Estimates for ideal, clean interfaces

Calculations on Rh(001) on ZnTiO3(0001) (ilmenite structure) with surrogate r2SCAN+rVV10 (remark: this method failed a lab check: a work of adhesion's change between two substrates) yield a work of separation of 1.56 J/m².
Calculations on the TiSi-ended Ti5Si3(10−11)–Ni(111) interface with surrogate r2SCAN+rVV10 (remark: this method has passed no lab check, and failed one on pairs that react) yield a work of separation of 4.01 J/m².
With surrogate r2SCAN+rVV10, we obtain for Cc Cu2SnS3(010) on Cc Ga2Se3(010) a work of separation of 1.15 J/m².
Calculations on P6/mmm LaZn5(0001) on Fd-3m Ge(111) with surrogate r2SCAN+rVV10 (remark: this method failed a lab check: work of separation) yield a work of separation of 2.01 J/m².